Learned estimates of DFT results (not simulated directly).

Ti3PdCu2Al3 (space group P-1) was studied in ML-r²SCAN, where its C_abs/V of a small sphere in water (700–1350 nm) equals 4.9 μm²/μm³. Within ML-r²SCAN, MoCu2 (space group P63/mmc) is found to have a C_abs/V of a small sphere in water (700–1350 nm) of 3.2 μm²/μm³. Within ML-r²SCAN, La2Pd4SbGa3 (space group P-4m2) is found to have a C_abs/V of a small sphere in water (700–1350 nm) of 5.6 μm²/μm³. Within ML-r²SCAN, La6GaSn2S3 (space group C2/m) is found to have a C_abs/V of a small sphere in water (700–1350 nm) of 9 μm²/μm³. Within ML-r²SCAN, HfZnGe2 (space group P4/nmm) is found to have a C_abs/V of a small sphere in water (700–1350 nm) of 3.5 μm²/μm³. CrGaAl (space group F-43m) was studied in ML-r²SCAN, where its C_abs/V of a small sphere in water (700–1350 nm) equals 7.0 μm²/μm³. YMgTe (space group Pnma) was studied in ML-r²SCAN, where its C_abs/V of a small sphere in water (700–1350 nm) equals 7.5 μm²/μm³. BaMgIr2Si (space group Cc) was studied in ML-r²SCAN, where its C_abs/V of a small sphere in water (700–1350 nm) equals 5.4 μm²/μm³. Within ML-r²SCAN, Ti4Mo3 (space group R-3m) is found to have a C_abs/V of a small sphere in water (700–1350 nm) of 4.0 μm²/μm³. BaErMgZn (space group P4mm) was studied in ML-r²SCAN, where its C_abs/V of a small sphere in water (700–1350 nm) equals 6.9 μm²/μm³. SrPd2SnP (space group P2/m) was studied in ML-r²SCAN, where its C_abs/V of a small sphere in water (700–1350 nm) equals 6.6 μm²/μm³. Within ML-r²SCAN, LuYNiRh (space group F-43m) is found to have a C_abs/V of a small sphere in water (700–1350 nm) of 7.5 μm²/μm³.